Rough figures, taken from calculations and perturbed at random

hexagonal La2O3 (P-3m1), H at an interstitial site in the first coordination shell of a vacancy left by a missing La atom by approximate HSE06 → equilibrium binding energy at the conduction band's bottom -0.13 eV
wurtzite GaN, nearest-neighbor pair of Ca substituting for Ga and Ca in place of one Ga atom by approximate HSE06 → binding energy (positive if they attract) (Fermi level at mid-gap) -0.66 eV
4H-SiC, Ti on the Si sublattice immediately neighbouring an interstitial C atom by approximate HSE06 → complex binding energy for total charge -2 1.64 eV
diamond cubic Si, vacancy on the silicon site beside zinc replacing a silicon atom by approximate HSE06 → reaction energy gain for Zn_Si(0) + v_Si(0) → Zn_Si–v_Si(0) 2.54 eV
tetragonal SrTiO3 (I4/mcm), Sc substituting for Ti directly beside the La-on-Sr substitution by approximate HSE06 (remark: sensitive to the host's soft mode; the perfect host can distort, which the reference lacks) → neutral-state association energy 2.72 eV
beta-Ga2O3 (C2/m), complex of Mg at a Ga site and Mg at a Ga site by approximate HSE06 → pair binding energy at total charge +1 0.18 eV
2H-AlN, nearest-neighbor pair of an extra, interstitial H atom and Ga replacing an Al atom by approximate HSE06 → binding energy of the neutral pair -0.12 eV
quartz-type GeO2, Ge vacancy beside a Si_Ge substitution by approximate HSE06 (remark: the host may rearrange around Si_Ge–v_Ge(-2); Si_Ge–v_Ge can rearrange into a lower defect; v_Ge can rearrange into a lower defect) → defect-pair binding energy for Si_Ge(0) + v_Ge(-2) → Si_Ge–v_Ge(-2) -0.17 eV
InGaZnO4 (P2/m), nearest-neighbor pair of a Mg atom occupying a Zn site and Al replacing a Ga atom, an ordered alloy by approximate HSE06 → neutral-state association energy -0.2 eV
monoclinic HfO2, single F atom replacing O paired with La occupying one Hf site at nearest-neighbour distance by approximate HSE06 → binding energy (positive if they attract) (between neutral defects) 5.51 eV
wurtzite ZnO (P63mc), single N atom replacing O adjacent to the O monovacancy by approximate HSE06 (remark: the host may rearrange around N_O(+3)) → complex binding energy with E_F at the valence band's top -1.13 eV
alpha-quartz SiO2 (P3221), F_O substitutional defect with a single P atom replacing Si as its nearest neighbour by approximate HSE06 (remark: F_O–P_Si(+2) may not be converged) → complex binding energy for total charge +2 -0.95 eV
Hf0.5Zr0.5O2 in hafnia's polar orthorhombic form, with Hf and Zr in alternate (001) planes, N on O's site next to W on Hf's site by approximate HSE06 (remark: a level of N_O–W_Hf may be missing) → binding energy (positive if they attract) (N_O(-1) + W_Hf(-2) → N_O–W_Hf(-3)) 0.04 eV
zircon-type HfSiO4, B substituting for Si paired with a F atom occupying an O site by approximate HSE06 (remark: the host may rearrange around F_O(-1)) → binding energy (positive if they attract) (Fermi level at the conduction band's bottom) 0.02 eV
beta-Si3N4 (P63/m), Al on Si's site next to interstitial O by approximate HSE06 → defect-pair binding energy for Al_Si(0) + O_i(0) → Al_Si–O_i(0) 0.47 eV
monoclinic ZrO2, complex of Ca occupying one Zr site and substitutional Sr on the Zr site at nearest-neighbour separation by approximate HSE06 → binding energy (positive if they attract) (Fermi level at the conduction band's bottom) -0.53 eV
Si2N2O (Cmc21), substitutional O on the N site directly beside one O atom in place of a host N atom by approximate HSE06 (remark: the host may rearrange around O_N–O_N(0)) → pair binding energy (O_N(-1) + O_N(+1) → O_N–O_N(0)) 1.96 eV
CuAu-I ordered InGaAs2 (P-4m2), Si on the In sublattice paired with the In monovacancy at nearest-neighbour distance, an ordered alloy by approximate HSE06 (remark: v_In can rearrange into a lower defect) → energy lowering upon pairing, Si_In(+1) + v_In(-1) → Si_In–v_In(0) -0.23 eV
zircon, ZrSiO4, La on the Zr sublattice and a vacant O site on neighbouring sites by approximate HSE06 → binding energy (positive if they attract) (between neutral defects) 3.18 eV
zinc-blende SiGe (F-43m), vacancy on the Ge sublattice and B at a site normally held by Si on neighbouring sites, an ordered alloy by approximate HSE06 (remark: B_Si–v_Ge(-1) can rearrange into a lower defect; B_Si(-1) can rearrange into a lower defect; v_Ge(-1) can rearrange into a lower defect) → pair binding energy for a Fermi level at mid-gap -0.29 eV
zinc-blende GaAs (F-43m), substitutional Si on the Ga site paired with the As monovacancy at nearest-neighbour distance by approximate HSE06 (remark: Si_Ga–v_As can rearrange into a lower defect; v_As can rearrange into a lower defect) → association energy for Si_Ga(+1) + v_As(-1) → Si_Ga–v_As(0) 0.59 eV
α-Al2O3 (R-3c), complex of chlorine in place of one oxygen atom and a nitrogen atom occupying an oxygen site by approximate HSE06 → binding energy of the neutral pair 6.06 eV
germanium, Si on Ge's site next to Si on Ge's site by approximate HSE06 → reaction energy gain for Si_Ge(0) + Si_Ge(0) → Si_Ge–Si_Ge(0) 0.2 eV
2H-WSe2 (P63/mmc), extra, interstitial H atom beside a Cl atom occupying a Se site by approximate HSE06 → reaction energy gain for Cl_Se(+1) + H_i(0) → Cl_Se–H_i(+1) 0.3 eV
bixbyite Y2O3, Al-on-Y substitution in the first coordination shell of N at a site normally held by O by approximate HSE06 → complex binding energy, Al_Y(0) + N_O(-1) → Al_Y–N_O(-1) 0.16 eV
bixbyite In2O3, Hf_In-Zn_In pair by approximate HSE06 → binding energy for all-neutral constituents 2.83 eV
zinc-blende GaSb, Te_Sb substitutional defect next to a single Ga vacancy by approximate HSE06 → defect-pair binding energy for Te_Sb(+1) + v_Ga(-3) → Te_Sb–v_Ga(-2) 1.29 eV